- Na3MnF7 (P4/mbm), (111) surface, from the bulk band edges: ML-HSE E$_{vac}$ − E$_{VBM}$ 9.53 eV
- (001) Be$_{35}$PdO$_{36}$ surface (No. 8), from the bulk band edges: ML-r²SCAN E$_{vac}$ − E$_{VBM}$ 5.68 eV
- NpWO6 (Pc), (010) surface, from the bulk band edges: ML-HSE E$_{vac}$ − E$_{VBM}$ 9.00 eV
- (001) potassium calcium bromide surface (No. 62), from the bulk band edges: ML-r²SCAN+rVV10 E$_{vac}$ − E$_{VBM}$ 7.35 eV
- (100) TmPmS$_3$ surface (No. 62), from the bulk band edges: ML-r²SCAN (remark: 4f levels left out) E$_{vac}$ − E$_{VBM}$ 6.06 eV
- (110) MgBGaO$_4$ surface (No. 74), from the bulk band edges: ML-r²SCAN+U E$_{vac}$ − E$_{VBM}$ 6.58 eV
- (110) zinc sulfide surface (No. 225), from the bulk band edges: ML-HSE E$_{vac}$ − E$_{VBM}$ 6.11 eV
- Mn2Ti3SnO12 (Cmm2), (100) surface, from the bulk band edges: ML-HSE E$_{vac}$ − E$_{VBM}$ 8.38 eV